Estimated by a model fitted to DFT

Q: What does surrogate r²SCAN+rVV10 give for a TiSb2(110)/monoclinic MoO2(010) junction?
A: The work of separation is 2.62 J/m².

Task: estimate the surrogate r²SCAN+rVV10 result for a GaPO4(10-12)/trigonal GeO2(10-11) junction.
Answer: work of separation 1.68 J/m²

Q: What does surrogate r²SCAN+rVV10 give for a Na(110)/Fe3Si(110) junction?
A: The work of separation is 1.18 J/m².

Q: What does surrogate r²SCAN+rVV10 give for a NiAs(10-11)/Mo3Si(111) junction?
A: The work of separation is 3.88 J/m².

Q: What does surrogate r²SCAN+rVV10 give for a cubic GeTe(110)/AlO2H(100) junction?
A: The work of separation is 0.35 J/m².

Task: estimate the surrogate r²SCAN+rVV10 result for a TiSi2(010) (Cmcm)/ScB2(11-20) junction.
Answer: work of separation 3.35 J/m²

Task: estimate the surrogate r²SCAN+rVV10 result for a Li(100)/TaN(11-20) (P-6m2) junction.
Answer: work of separation 2.38 J/m²

Task: estimate the surrogate r²SCAN+rVV10 result for a Ta2N(10-10)/MoSi2(001) junction.
Answer: work of separation 4.05 J/m²